an ML model of a dielectric-dependent hybrid+SOC predicts that the AgSb0.25Ta0.75O3/KSb0.75Nb0.25O3 heterojunction grown on CaTiO3(001) (remark: this method failed a lab check) has a valence band lineup (AgTa0.75Sb0.25O3 measured from KNb0.25Sb0.75O3) of 1.31 eV.
ML-HSE06 predicts that NaAcO2 (C2/c) has an estimated energy gap of 4.38 eV.
ML-r²SCAN gives CaPt5 (P6/mmm) a bulk resistivity at room temperature of 17.4 μΩ·cm.
ML-r²SCAN gives amorphous Sc68La21Sr11 oxynitride with 8% N (remark: a learned potential made the glass) a formation energy per atom of -3.24 eV per atom.